Output of a DFT surrogate for materials that may not exist (not simulated directly).

We ran ML-r²SCAN+rVV10 on monolayer Bi₂Te₃/TiTe₂ and found that its Wad (unrelaxed) is 0.25 J/m².

We ran ML-r²SCAN+rVV10 on monolayer ZrSe₂/RuO₂(110) and found that its Wad (unrelaxed) is 0.33 J/m².

We ran ML-r²SCAN+rVV10 on monolayer MoSSe (Se side down)/IrO₂(110) and found that its Wad (unrelaxed) is 0.49 J/m².

When monolayer PtS₂/Ni(111) is calculated with ML-r²SCAN+rVV10, the Wad (unrelaxed) is 1.77 J/m².